Surrogate-model predictions for known or invented materials (not calculations).

According to ML-r2SCAN+rVV10, Li2Tl2USe4 (C2/m, no. 12) has a cohesive energy of 3.91 eV/atom.
According to ML-r2SCAN+rVV10, Sr2GeP2N6 (C222_1, no. 20) has a cohesive energy of 4.95 eV/atom.
According to ML-r2SCAN, CsOs2O6 (Cmmm, no. 65) has a cohesive energy of 5.05 eV/atom.
According to ML-r2SCAN, Pt5MoZn4 (P4/mmm, no. 123) has a cohesive energy of 4.53 eV/atom.
According to ML-r2SCAN, RbNa8Ga3P6 (Pnma, no. 62) has a cohesive energy of 2.67 eV/atom.
At the ML-r2SCAN level, Cu2ZnGe2 (I41/amd) shows a cohesive energy of 3.29 eV/atom.
According to ML-r2SCAN, Rh2O2Br3 (Imm2, no. 44) has a cohesive energy of 3.59 eV/atom.
According to ML-r2SCAN, Hf3Mg2Ga (P4/mmm) has a cohesive energy of 4.37 eV/atom.